Machine-learning estimates (not calculations):

ML-r2SCAN shifted to the HSE06 gap run on rhombohedral H28C22O5F5 [R3m] finished: n_∞ = 1.62
ML-r2SCAN shifted to the HSE06 gap run on cubic Ba2InNpO6 [Fm-3m] finished: n_∞ = 2.00
ML-r2SCAN shifted to the HSE06 gap run on orthorhombic BeP4O11 [Cmce] finished: n_∞ = 1.529
ML-r2SCAN+rVV10 shifted to the HSE06 gap run on triclinic CuC4NH3I [P-1] finished: n_∞ = 2.12
ML-r2SCAN shifted to the HSE06 gap run on monoclinic Ba2Sc4TeWO14 [C2] finished: n_∞ = 1.92
ML-r2SCAN+U shifted to the HSE06 gap run on orthorhombic Sr2TiVO6 [C222_1] finished: n_∞ = 2.30
ML-r2SCAN+rVV10 shifted to the HSE06 gap run on triclinic Si2Hg2GeS7 [P-1] finished: n_∞ = 2.47
ML-r2SCAN+rVV10 shifted to the HSE06 gap run on triclinic C12H28N12O2 [P-1] finished: n_∞ = 1.73
ML-r2SCAN shifted to the HSE06 gap run on orthorhombic KCuZrSe3 [Cmcm] finished: n_∞ = 2.92
ML-r2SCAN+U shifted to the HSE06 gap run on rhombohedral NiCo2Ti3(PO4)6 [R3] finished: n_∞ = 1.82
ML-r2SCAN+rVV10 shifted to the HSE06 gap run on trigonal BaCaAg2P2 [P-3m1] finished: n_∞ = 3.34
ML-r2SCAN+rVV10 shifted to the HSE06 gap run on rhombohedral Ag2TeCl6 [R-3] finished: n_∞ = 2.20
ML-r2SCAN shifted to the HSE06 gap run on Ag2MgSnS4 [I-42m] finished: n_∞ = 2.39
ML-r2SCAN+rVV10 shifted to the HSE06 gap run on trigonal TlKPaCl6 [P-31c] finished: n_∞ = 1.67
ML-r2SCAN+rVV10 shifted to the HSE06 gap run on Ca24Te5Se15S4 [C2/m] finished: n_∞ = 2.29
ML-r2SCAN shifted to the HSE06 gap run on orthorhombic LiCd3SiO4Cl3 [Pmna] finished: n_∞ = 1.77
ML-r2SCAN shifted to the HSE06 gap + spin-orbit coupling run on trigonal K2YU2AgSe9 [P-3m1] finished: n_∞ = 2.88
ML-r2SCAN shifted to the HSE06 gap run on triclinic ZnCdN4O12 [P1] finished: n_∞ = 1.66
ML-r2SCAN+U shifted to the HSE06 gap run on orthorhombic Tl25Cr3Co2Br10Cl18F12 [Cmmm] finished: n_∞ = 1.98
ML-r2SCAN+rVV10 shifted to the HSE06 gap run on CsYP2Se5S2 [C2] finished: n_∞ = 2.34
ML-r2SCAN+rVV10 shifted to the HSE06 gap run on monoclinic CsFrZrSe3 [C2/c] finished: n_∞ = 2.19
ML-r2SCAN+rVV10 shifted to the HSE06 gap run on rhombohedral KCsPb2Cl6 [R3] finished: n_∞ = 1.88
ML-r2SCAN shifted to the HSE06 gap run on tetragonal YTmO2Se [P4mm] finished: n_∞ = 2.19
ML-r2SCAN shifted to the HSE06 gap + spin-orbit coupling run on tetragonal TlAgCu2F8 [I422] finished: n_∞ = 1.78
ML-r2SCAN+U shifted to the HSE06 gap run on monoclinic NiAs3O9 [Cc] finished: n_∞ = 1.93
ML-r2SCAN+rVV10 shifted to the HSE06 gap run on orthorhombic Rb2Tl2P2S9 [Pmn2_1] finished: n_∞ = 2.25
ML-r2SCAN shifted to the HSE06 gap run on Cs3Y3Tl2P8S24 [P-1] finished: n_∞ = 2.26
ML-r2SCAN+rVV10 shifted to the HSE06 gap run on orthorhombic Sr2RhInS5 [Cmc2_1] finished: n_∞ = 2.63
ML-r2SCAN shifted to the HSE06 gap run on BaCaSi2O6 [Cmcm] finished: n_∞ = 1.65
ML-r2SCAN+rVV10 shifted to the HSE06 gap run on orthorhombic CuAlS2 [Cmme] finished: n_∞ = 2.33
ML-r2SCAN+rVV10 shifted to the HSE06 gap run on C13H11Cl2NO2Ti [P-1] finished: n_∞ = 1.88
ML-r2SCAN shifted to the HSE06 gap + spin-orbit coupling run on K2CaBr2Cl2 [P21212] finished: n_∞ = 1.66